Estimates, from a fitted model

# ML-estimated ΔH_f [eV/at.]; ML-estimated bulk modulus [GPa]; ML-estimated atomic volume [Å³]; ML-estimated coefficient of thermal conductivity [W/(cm K)]
FeI3: -0.30 13 35.6 0.0111
Cd6Gd: -0.22 57 22.7 0.267
F2IRb: -2.0 17 24.0 0.0096
AlBrNaO7Sb: -1.5 46 13.62 0.0216
Br2Pt: -0.32 19 27.1 0.0378
CdH2: 0.17 28 12.43 0.0370
FeLa2Ni9: -0.25 140 14.44 0.232
CuH2: 0.13 60 7.43 0.059
Sb0.05Bi0.95I3: -0.38 12 42.6 0.00429
Ga4K14S13: -1.4 24 28.4 0.0131
Br6Cs2KLa: -2.2 14 41.7 0.0053
CoBeLi2Br6: -1.3 17 24.5 0.0112
H6O7SZn: -1.3 37 9.04 0.0120
Pca2_1 GeLiNO: -1.4 100 10.89 0.146
AgSb3: 0.02 49 27.4 0.113
F12FeSi2Tl2: -2.9 32 15.12 0.0096